Crystal; Symmetry; Method; G [GPa]
monoclinic intermetallic Pd4Tl3; C2/c; ML-r²SCAN; 25
hexagonal intermetallic La3GdRu6Os2; P-6m2; ML-r²SCAN; 29
hexagonal Ga4C2BiTe; P-6m2; ML-r²SCAN; 32
tetragonal intermetallic V4Mn5Ga; P4/mmm; ML-r²SCAN; 76
monoclinic AlCO; C2/m; ML-r²SCAN; 64
tetragonal Ag2NaPSe4; I-42m; ML-r2SCAN+rVV10; 8
monoclinic La6P2NTe3; Cm; ML-r2SCAN+rVV10; 37
monoclinic intermetallic Ca3Ta4Mg2; C2/m; ML-r²SCAN; 23
monoclinic intermetallic Sc3Mn2Ga6; C2/m; ML-r2SCAN+rVV10; 60
monoclinic lanthanum gallium iridium selenide (La4GaIr2Se); P2/m; ML-r2SCAN+rVV10; 24
rhombohedral intermetallic Sr3LaAl8; R3m; ML-r²SCAN; 42
triclinic copper selenide (Cu7Se12); P-1; ML-r2SCAN+rVV10; 17